# Learned estimates of DFT results for possibly hypothetical materials

At the ML-r2SCAN+rVV10 shifted to the HSE06 gap level, rhombohedral Tl2YInBr6 [R3] shows a Δn(589 nm) of 0.05.
According to ML-r2SCAN shifted to the HSE06 gap, ZnAl2Se2S2 [C2] has a Δn(589 nm) of 0.020.
At the ML-r2SCAN shifted to the HSE06 gap level, ScKTeS [C2/c] shows a Δn(589 nm) of 0.4.
According to ML-r2SCAN shifted to the HSE06 gap + spin-orbit coupling, tetragonal BaAgTeF [P4/nmm] has a Δn(589 nm) of 0.13.
At the ML-r2SCAN+rVV10 shifted to the HSE06 gap level, triclinic As3P3H10C8O3F2 [P-1] shows a Δn(589 nm) of 0.14.
At the ML-r2SCAN+U shifted to the HSE06 gap level, triclinic Ba6Co5O15 [P1] shows a Δn(589 nm) of 0.3.
At the ML-r2SCAN shifted to the HSE06 gap level, Ba4Ca2Hf2UN8 [R-3m] shows a Δn(589 nm) of 0.3.
According to ML-r2SCAN shifted to the HSE06 gap, Th2Sc2Pb4O11 [Pnn2] has a Δn(589 nm) of 0.05.
According to ML-r2SCAN shifted to the HSE06 gap, Na3ScMo3O12 [Pca21] has a Δn(589 nm) of 0.022.
According to ML-r2SCAN shifted to the HSE06 gap, CaFe2O4-type SrY2O4 has a Δn(589 nm) of 0.04.
At the ML-r2SCAN+U shifted to the HSE06 gap level, monoclinic SrCoH6 [C2/m] shows a Δn(589 nm) of 0.25.
At the ML-r2SCAN shifted to the HSE06 gap level, monoclinic TlNa2ZrF8 [P2/m] shows a Δn(589 nm) of 0.13.
At the ML-r2SCAN shifted to the HSE06 gap level, hexagonal KCaLaH6 [P-6] shows a Δn(589 nm) of 0.04.
At the ML-r2SCAN+rVV10 shifted to the HSE06 gap level, monoclinic P6H3N3O2S [P2_1/c] shows a Δn(589 nm) of 0.19.
At the ML-r2SCAN+U shifted to the HSE06 gap level, RhScO3 [P21/c] shows a Δn(589 nm) of 0.14.
According to ML-r2SCAN shifted to the HSE06 gap, orthorhombic Mo2O4(As2O7) [Pnma] has a Δn(589 nm) of 0.09.
At the ML-r2SCAN+rVV10 shifted to the HSE06 gap level, tetragonal CsAl5Sb4Te2 [I-4m2] shows a Δn(589 nm) of 0.09.
According to ML-r2SCAN shifted to the HSE06 gap + spin-orbit coupling, triclinic B13As3 [P1] has a Δn(589 nm) of 0.06.
According to ML-r2SCAN shifted to the HSE06 gap, rhombohedral Na4U3HfN8 [R-3m] has a Δn(589 nm) of 0.6.
At the ML-r2SCAN shifted to the HSE06 gap level, orthorhombic Sr2WO5 [Pnma] shows a Δn(589 nm) of 0.05.
At the ML-r2SCAN shifted to the HSE06 gap level, monoclinic MgCd2ZnS4 [Pc] shows a Δn(589 nm) of 0.013.
At the ML-r2SCAN+rVV10 shifted to the HSE06 gap level, monoclinic Ge8H10N8O2 [P2_1/c] shows a Δn(589 nm) of 0.08.
According to ML-r2SCAN+rVV10 shifted to the HSE06 gap, Rb3PaSn2Te6 [C2/m] has a Δn(589 nm) of 0.9.
At the ML-r2SCAN+U+rVV10 shifted to the HSE06 gap level, RbSr2F6 [C2/m] shows a Δn(589 nm) of 0.4.